Os(0001) on LaAlO3(10−14) (rhombohedral perovskite structure) by ML-r2SCAN+rVV10 with HSE06 band edges → n-type barrier height 1.89 eV
melt-quenched amorphous MgO/Al₂O₃-doped ZnO (17 mol% MgO and 6.4 mol% Al₂O₃) by ML-DFT (r2SCAN) (remark: a learned potential made the glass) → static dielectric constant ε_0 11.1